Surrogate-model predictions

Crystal; Symmetry; System; Functional; Remark; Result
wurtzite BeO; -; Fe on the Be sublattice adjacent to Ta on the Be sublattice; ML-estimated HSE06; shallow levels aren't counted; thermodynamic -1/-2 level above the valence band 8.18 eV
monoclinic ZrO2; -; Re_Zr-Sr_Zr complex; estimated HSE06; shallow levels aren't counted; thermodynamic charge transition level (-1/-2) from the valence band 4.1 eV
sapphire (Al2O3); -; Fe_Al-Hf_Al pair; ML-predicted HSE06; shallow levels aren't counted; thermodynamic -2/-3 level above the valence band 7.88 eV
cubic Y2O3; Ia-3; complex of substitutional Be on the Y sublattice and a Be_i interstitial; ML-predicted HSE06; shallow levels aren't counted; transition level above valence band (+2/+1) 0.56 eV
silicon; -; S at a site normally held by Si adjacent to the F-on-Si substitution; ML-predicted HSE06; shallow levels aren't counted; ε(+2/+1) referenced to the valence band edge 0.22 eV
monoclinic gallium sesquioxide; -; O-site Cl paired with an interstitial vanadium atom; ML-hybrid DFT (HSE06); shallow levels aren't counted; (4+/3+) defect level above the top of the valence band 1.65 eV
bulk hexagonal BN; -; Fe substituting for B beside Cl replacing a N atom; ML-HSE06; shallow levels aren't counted; ε(+2/+1) above the valence band maximum 0.53 eV
zinc-blende GaAs; -; vacancy left by a missing Ga atom directly beside the As_Ga substitutional defect; ML-HSE06; shallow levels aren't counted; 0/-1 level, VBM-referenced 0.38 eV
hexagonal La2O3; -; Se-on-O substitution directly beside C substituting for La; ML-HSE06; shallow levels aren't counted; position of the +1/-1 level above the VBM 4.02 eV
tungstenite (WS2); P63/mmc; substitutional Re on the W sublattice next to a vacancy on the S site; surrogate HSE06; shallow levels aren't counted; transition level for 0/-1 relative to the VBM 1.04 eV
Si2N2O; Cmc21; P on Si's site next to Ta on Si's site; ML-HSE06; shallow levels aren't counted; -1/-2 thermodynamic level (from VBM) 5.24 eV
monoclinic HfO2; P21/c; single Hf vacancy in the first coordination shell of one Cu atom in an interstitial position; estimated HSE06; shallow levels aren't counted; transition level for +2/+1 relative to the VBM 0.94 eV
wurtzite GaN; -; extra, interstitial Cr atom paired with interstitial Ga; ML-estimated HSE06; shallow levels aren't counted; position of the +1/0 level above the VBM 3.06 eV
C; Fd-3m; 1NN complex of the B_C substitutional defect with a single Mn interstitial; surrogate HSE06; shallow levels aren't counted; ε(0/-1) above the valence band maximum 5.12 eV
4H-SiC; -; Mg on the C site next to Pd replacing a Si atom; surrogate HSE06; shallow levels aren't counted; position of the 0/-1 level above the VBM 1.61 eV
rock-salt MgO; -; Ge on Mg's site next to Zr on Mg's site; estimated HSE06; shallow levels aren't counted; +4/+2 thermodynamic level (from VBM) 3.27 eV
rutile GeO2; P42/mnm; substitutional Si on the Ge site directly beside a single W atom replacing Ge; estimated HSE06; shallow levels aren't counted; +2/+1 ionization level above the VBM 2.65 eV
InGaZnO4; P2/m; Zn_Ga-Zr_In pair, an ordered alloy; estimated HSE06; shallow levels aren't counted; thermodynamic +1/0 level above the valence band 0.34 eV
wurtzite ZnO; -; B on Zn's site next to C on O's site; ML-estimated HSE06; shallow levels aren't counted; +5/+3 level, VBM-referenced 0.3 eV
germanium; -; 1NN complex of the Cu interstitial with an interstitial K atom; ML-predicted HSE06; shallow levels aren't counted; +2/0 thermodynamic level (from VBM) 0.68 eV
HfZrO4; Pc; Sb_Zr-Sc_Hf complex, an ordered alloy; ML-HSE06; shallow levels aren't counted; transition level above valence band (+1/0) 0.56 eV
wurtzite AlN; -; substitutional I on the N sublattice paired with substitutional Ni on the Al sublattice; ML-predicted HSE06; shallow levels aren't counted; transition level above valence band (+1/0) 3.74 eV
sphalerite-type CdTe; -; P on Cd's site next to S on Te's site; surrogate HSE06; shallow levels aren't counted; transition level above valence band (+1/-1) 1.29 eV
rutile TiO2; P42/mnm; complex of iodine in place of one oxygen atom and interstitial sodium; ML-predicted HSE06; shallow levels aren't counted; +5/+4 charge-state transition energy above the VBM 0.19 eV
tetragonal SrTiO3; -; Te at a site normally held by O immediately neighbouring the Re_Sr substitutional defect; estimated HSE06; shallow levels aren't counted; thermodynamic charge transition level (+8/+6) from the valence band 0.71 eV
2H-WSe2; -; Nb on W's site next to Ti on W's site; estimated HSE06; shallow levels aren't counted; transition level above valence band (-1/-2) 0.64 eV